Estimates from a network trained on simulations for possibly hypothetical materials:

the interface of In0.75Ga0.25As with In0.0625Al0.9375As, (001) orientation, at the in-plane lattice constant of Al0.8125Ga0.1875Sb was studied in ML-HSE06 with spin–orbit coupling (remark: this method failed a lab check), where its valence-band edge of the first layer above that of the second layer equals 0.22 eV.
In0.3125Ga0.6875Sb/In0.125Al0.875As0.375Sb0.625 on InP(001) was studied in ML-HSE06 with spin–orbit coupling (remark: this method failed a lab check), where its valence-band edge of the first layer above that of the second layer equals 0.80 eV.
the interface of MgSe0.6875Te0.3125 with Zn0.375Cd0.0625Mg0.5625Se0.8125Te0.1875, (001) orientation, at the in-plane lattice constant of GaSb was studied in ML-HSE06 with spin–orbit coupling (remark: this method failed a lab check), where its valence-band edge of the first layer above that of the second layer equals -0.17 eV.
the interface of In0.6875Al0.3125As0.125Sb0.875 with GaAs0.1875Sb0.8125, (001) orientation, at the in-plane lattice constant of MgSe0.6875Te0.3125 was studied in ML-HSE06 with spin–orbit coupling (remark: this method failed a lab check), where its valence-band edge of the first layer above that of the second layer equals 0.07 eV.
the interface of In0.25Al0.5625Ga0.1875As with AlAs0.5625Sb0.4375, (110) orientation, at the in-plane lattice constant of GaAs was studied in ML-HSE06 with spin–orbit coupling (remark: this method failed a lab check), where its valence-band edge of the first layer above that of the second layer equals -0.38 eV.
GaAs0.1875Sb0.8125/AlAs on In0.375Ga0.625As(001) was studied in ML-HSE06 with spin–orbit coupling (remark: this method failed a lab check), where its valence-band edge of the first layer above that of the second layer equals 1.29 eV.
the interface of InAs with In0.25Al0.75As0.5625Sb0.4375, (001) orientation, at the in-plane lattice constant of InAs0.625Sb0.375 was studied in ML-HSE06 with spin–orbit coupling (remark: this method failed a lab check), where its valence-band edge of the first layer above that of the second layer equals -0.07 eV.
the interface of InP0.625Sb0.375 with In0.1875Ga0.8125As0.375Sb0.625, (001) orientation, at the in-plane lattice constant of GaSb was studied in ML-HSE06 with spin–orbit coupling (remark: this method failed a lab check), where its valence-band edge of the first layer above that of the second layer equals -0.28 eV.